Estimated by a model fitted to DFT

surrogate DFT-HSE06 gives P replacing Si neighboring interstitial Cr in quartz (silicon dioxide) [P3221, trigonal] (remark: shallow levels aren't counted) a transition level above valence band (+1/0) of 5.28 eV. ML-estimated DFT-HSE06 gives Fe replacing Ce neighboring Ga replacing Ce in cubic cerium dioxide (remark: shallow levels aren't counted) a transition level above valence band (+3/+2) of 0.36 eV. ML-predicted DFT-HSE06 gives Ba replacing Ti neighboring interstitial H in rutile (titania) (remark: shallow levels aren't counted) a transition level above valence band (+2/+1) of 0.33 eV. ML-estimated DFT-HSE06 predicts that Sb on Mg's site next to interstitial Cu in MgO [Fm-3m] (remark: shallow levels aren't counted) has a transition level above valence band (+3/+2) of 2.48 eV. surrogate DFT-HSE06 predicts that Lu on Ge's site next to interstitial N in α-quartz GeO2 [P3121] (remark: shallow levels aren't counted) has a transition level above valence band (+2/+1) of 0.83 eV. ML-DFT-HSE06 predicts that a hafnium–silicon divacancy in hafnium orthosilicate (HfSiO4) [I41/amd, tetragonal] (remark: shallow levels aren't counted) has a transition level above valence band (+2/+1) of 0.6 eV. ML-estimated DFT-HSE06 predicts that Fe replacing Hf neighboring Zn replacing Hf in ordered Hf0.5Zr0.5O2 [Pc, monoclinic] (ordered mixed crystal) (remark: shallow levels aren't counted) has a transition level above valence band (-4/-5) of 5.53 eV. ML-estimated DFT-HSE06 predicts that Se replacing O neighboring the La vacancy in rhombohedral perovskite LAO (remark: shallow levels aren't counted) has a transition level above valence band (-1/-3) of 2.14 eV. ML-estimated DFT-HSE06 predicts that Al on Mo's site next to Na on Mo's site in 2H-MoS2 [P63/mmc] (remark: shallow levels aren't counted) has a transition level above valence band (-1/-2) of 0.33 eV. ML-estimated DFT-HSE06 gives Mg replacing Si neighboring Re replacing Si in sinoite (disilicon dinitride oxide) (remark: shallow levels aren't counted) a transition level above valence band (0/-1) of 2.25 eV. ML-DFT-HSE06 predicts that Cl replacing O neighboring Y replacing La in hexagonal lanthana (remark: shallow levels aren't counted) has a transition level above valence band (+1/0) of 4.92 eV. ML-estimated DFT-HSE06 predicts that Hf replacing Al neighboring Na replacing Al in sapphire (aluminum oxide) (remark: shallow levels aren't counted) has a transition level above valence band (-1/-2) of 7.68 eV. ML-DFT-HSE06 gives the O vacancy neighboring interstitial N in m-hafnia (remark: shallow levels aren't counted) a transition level above valence band (+3/+1) of 1.59 eV. ML-estimated DFT-HSE06 predicts that interstitial F neighboring interstitial vanadium in germanium (Ge) (remark: shallow levels aren't counted) has a transition level above valence band (+1/0) of 0.45 eV. ML-DFT-HSE06 gives Mg replacing B neighboring interstitial C in h-boron nitride (remark: shallow levels aren't counted) a transition level above valence band (+1/0) of 2.12 eV. surrogate DFT-HSE06 gives Sc replacing Zr neighboring interstitial C in m-zirconium dioxide (remark: shallow levels aren't counted) a transition level above valence band (0/-1) of 3.37 eV. ML-estimated DFT-HSE06 gives K replacing Al neighboring Li replacing Al in aluminum nitride (AlN) (remark: shallow levels aren't counted) a transition level above valence band (-2/-3) of 2.66 eV. ML-DFT-HSE06 predicts that O replacing C neighboring interstitial Be in 4H-silicon carbide (remark: shallow levels aren't counted) has a transition level above valence band (+4/+2) of 0.39 eV. surrogate DFT-HSE06 predicts that Ta replacing Ga neighboring the N self-interstitial in gallium(III) nitride (GaN) (remark: shallow levels aren't counted) has a transition level above valence band (+2/+1) of 1.16 eV. ML-predicted DFT-HSE06 predicts that Y replacing Ga neighboring the Ga vacancy in monoclinic gallium(III) oxide (remark: shallow levels aren't counted) has a transition level above valence band (0/-1) of 1.57 eV. ML-DFT-HSE06 gives interstitial Mn neighboring interstitial Na in 2H-tungsten diselenide [P63/mmc, hexagonal] (remark: shallow levels aren't counted) a transition level above valence band (+3/+2) of 0.42 eV. estimated DFT-HSE06 predicts that Sc at a substitutional site neighboring interstitial Cr in diamond (carbon) (remark: shallow levels aren't counted) has a transition level above valence band (+1/0) of 3.08 eV. ML-DFT-HSE06 predicts that La replacing In neighboring the O self-interstitial in IGZO (InGaZnO4) [P2/m, monoclinic] (ordered mixed crystal) (remark: shallow levels aren't counted) has a transition level above valence band (+1/0) of 0.8 eV. ML-predicted DFT-HSE06 predicts that Sb replacing Ga neighboring Se replacing As in gallium(III) arsenide (GaAs) (remark: shallow levels aren't counted) has a transition level above valence band (+3/+1) of 0.81 eV.